Surrogate-model predictions

[surrogate r2SCAN] 3C-SiC, Mo(C) diffusing via V(C) in the -2 charge state: energy barrier for diffusion (excluding formation) = 4.42 eV
[estimated r2SCAN] ZnO [P63mc], As_O–V_O pair in charge state -1, wurtzite: rate-limiting migration barrier = 2.8 eV
[estimated r2SCAN] Al2O3 [C2/m], P migration by the vacancy mechanism, θ-phase, on O's site, paired with a vacancy of O, charge +1: rate-limiting migration barrier = 2.75 eV
[surrogate HSE06] bixbyite In2O3 [Ia-3], K_i-Na_i pair: binding energy (positive if they attract) (Fermi level at mid-gap) = -0.22 eV